Values estimated by a neural network for materials that may not exist (not simulated directly):

Q: What does ML-r2SCAN give for orthorhombic BiCuO2 (#25)?
A: The electronic permittivity is 6.72.

Task: estimate the ML-HSE06, on the structure from r2SCAN0 result for tetragonal LaBi3O6 (#121).
Answer: electronic permittivity in HSE06 5.23

Q: What does ML-r2SCAN give for BiHfF7 (P21)?
A: The electronic permittivity is 2.52.

Q: What does ML-r2SCAN and HSE06 give for K2LiGa3Cl3F9 (R-3m)?
A: The electronic permittivity is 2.23.